Surrogate-model predictions

rock-salt NdTe(100) covered by tetragonal Nb4N5(001) by ML-r2SCAN+rVV10 → work of separation 1.46 J/m²
Fm-3m BaO(100) on Pa-3 FeS2(100) by ML-r2SCAN+rVV10 → work of separation 0.61 J/m²
Pm-3m Sr3SnO(110) on P63/mcm Ti5Si3(10-10) by ML-r2SCAN+rVV10 → work of separation 1.53 J/m²
cubic GaP(100) covered by cubic CoSi2(110) by ML-r2SCAN+rVV10 (remark: this method failed a lab check: work of separation) → work of separation 2.07 J/m²
orthorhombic Y4C5(010) covered by cubic CoAl(110) by ML-r2SCAN+rVV10 → work of separation 3 J/m²
CaCu5-type YCo5(11-21) covered by TiSi2(001) (Fddd) by ML-r2SCAN+rVV10 → work of separation 4.03 J/m²
α-Cr2O3(01-12) covered by orthorhombic Nb2C(100) by ML-r2SCAN+rVV10 (remark: this method failed a lab check: work of separation) → work of separation 3.03 J/m²
orthorhombic ScAlN2(010) [wurtzite (10-10)] covered by body-centered tetragonal In(001) by ML-r2SCAN+rVV10 (remark: this method failed a lab check: work of separation) → work of separation 1.4 J/m²